# ML estimates for materials that may not exist (not calculations)

CsMgF3 in Pm-3m, F vacancy by ML-HSE06 (remark: further charges may be stable) -> (+/0) defect level above the top of the valence band 7.02 eV